Surrogate-model predictions

According to ML-predicted r2SCAN+rVV10, tetragonal TiAlN₂(001) [rock salt (100)] deposited on tetragonal PaAs₂(001) has a work of separation of 1.65 J/m².

At the ML-predicted r2SCAN+rVV10 level, P4/mmm FeNi(100) on P42/mnm CrO2(110) shows a work of separation of 2.26 J/m².

According to ML-predicted r2SCAN+rVV10, hexagonal V₂GaC(10-10) deposited on tetragonal Sn(101) has a work of separation of 1.56 J/m².

At the ML-predicted r2SCAN+rVV10 level, Pnnm PtGe2(110) on Pa-3 RuS2(100) (remark: this method failed a lab check: work of separation) shows a work of separation of 1.31 J/m².

According to ML-predicted r2SCAN+rVV10, orthorhombic NaMgF₃(001) deposited on SiC(110) (F-43m) has a work of separation of 2.17 J/m².

According to ML-predicted r2SCAN+rVV10, La(111) on MgB2(10−11) (aluminium diboride structure) (remark: this method has passed no lab check, and failed one on pairs that react) has a work of separation of 2.39 J/m².

At the ML-predicted r2SCAN+rVV10 level, tetragonal In(101) deposited on tetragonal TiAl(001) shows a work of separation of 3.01 J/m².

At the ML-predicted r2SCAN+rVV10 level, Pm-3m TiRe(100) on P4132 Ta3Al2C(100) shows a work of separation of 6.4 J/m².